# Neural-network predictions for known or invented materials (not simulated directly)

According to ML-DFT (r2SCAN), CsH2AuBrF7 (R3m) (remark: without LO-TO splitting) has a highest-frequency Γ mode without LO–TO splitting of 2526 1/cm.
At the ML-hybrid DFT (HSE06) level, C₂₇H₂₆O₅S (P1, No. 1) shows a predicted E_gap of 4.03 eV.
According to ML-r2SCAN with HSE06 band edges, GaN (0001) contacted by PtSi (remark: this method failed a lab check) has a Schottky barrier Φn of 1.06 eV.
According to ML-r2SCAN+rVV10 with HSE06 band edges, monolayer ZrNCl on NiSi2(110) (remark: this method failed a lab check) has a Schottky barrier Φn of 0.27 eV.